Machine-learned estimates follow: all values approximate what the named method would give, and none is a calculation or measurement. Some random noise has been added.

The estimated HSE06 pairing energy (neutral pair from neutral constituents, energy released on pairing) for a Cd–H defect pair (Cd_Si–Hᵢ) in zinc-blende Si₀.₅Ge₀.₅ (ordered alloy structure) is 1.7 eV.
For the total cluster binding energy of a vacancy whose nearest neighbours include one Se and one Be in diamond cubic Si (Fd-3m) (remark: all defects neutral), estimated HSE06 yields 4.2 eV.
What does estimated HSE06 give for the incremental interstitial binding energy of an extra Pd atom between lattice sites bound to a vacancy decorated with one Ga on adjacent substitutional sites in Ge (germanium) (remark: all defects neutral)? about 3.0 eV.
The estimated HSE06 number for the E_b (isolated defects minus complex) for neutral pair from neutral constituents of Be on Ge's site next to Li on Ge's site in zinc-blende SiGe (F-43m, an ordered alloy) is 1.1 eV.
Within the estimated HSE06 approximation, the pairing energy (positive = bound) for neutral defects for Ba on Si's site next to Be on Ge's site in zinc-blende SiGe (F-43m, an ordered alloy) takes the value about 1.68 eV.
Evaluating the binding energy E<sub>b</sub> for neutral pair from neutral constituents (energy cost of separating the pair) for nickel substituting for silicon next to interstitial manganese (Ni<sub>Si</sub>–Mn<sub>i</sub>) in zinc-blende Si<sub>0.5</sub>Ge<sub>0.5</sub> (long-range-ordered alloy) with estimated HSE06 gives 1.92 eV.
In the estimated HSE06 description of a complex of antimony at a substitutional site and interstitial chlorine (Sb(Si)–Clᵢ) in Si (silicon), the binding energy (positive if they attract) (between neutral defects) is about 0.78 eV.
For a dopant-vacancy complex of composition Zn3V in germanium (Ge) with the Nb interstitial attached, the incremental binding energy (separate cluster and interstitial minus the combined complex, all neutral) at the estimated HSE06 level of theory is 2.0 eV.
For a defect pair of Ru in an interstitial position and substitutional Br on the Si site in zinc blende Si₀.₅Ge₀.₅ (compositionally ordered alloy), estimated HSE06 gives the binding energy Eb (neutral defects, energy released on pairing) as about 1.6 eV.
The estimated HSE06 neutral-interstitial binding energy for an extra Cl atom between lattice sites held at a vacancy with four Ga on neighbouring lattice sites in diamond cubic Si (Fd-3m) is about 5.9 eV.
Applied to interstitial Ni next to interstitial Ta in zinc-blende SiGe (F-43m, an ordered alloy), estimated HSE06 gives the pair binding energy (neutral defects, isolated defects minus complex) as about 0.69 eV.
Modelling Hf on Ge's site next to interstitial Mn in zinc-blende SiGe (F-43m, an ordered alloy) with estimated HSE06, one finds that the binding energy (positive if they attract) (between neutral defects) is 2.0 eV.
Checked the estimated HSE06 complex binding energy (neutral pair from neutral constituents, positive means attraction) for Bi on Ge's site next to interstitial H in diamond-cubic Ge (Fd-3m) and got about 0.45 eV.
With estimated HSE06, the capture energy (drop in energy on adding one neutral interstitial to the neutral cluster) for one B atom in an interstitial position trapped by the vacancy-centred BiV cluster in α-Ge is 4.5 eV.
Question: For interstitial Mo added to the Zn4V cluster in Si (silicon), what is the interstitial detachment energy (cost of moving the added interstitial far from the cluster, all species neutral) in estimated HSE06? Answer: 2.1 eV.
In estimated HSE06, the binding energy of the complex (positive if bound) for neutral pair from neutral constituents associated with the O_Si–Nb_Si complex in Si is about 1.6 eV.
Entry for Cl on Ge's site next to Pd on Ge's site in diamond-cubic Ge (Fd-3m): estimated HSE06 E_b for neutral pair from neutral constituents (positive = bound) = 1.87 eV.
The short answer is that the estimated HSE06 binding energy (positive if they attract) (between neutral defects) for the (Sr$_\text{Si}$ + Zn$_\text{Si}$) complex in zinc-blende SiGe (ordered alloy) is about 1.2 eV.
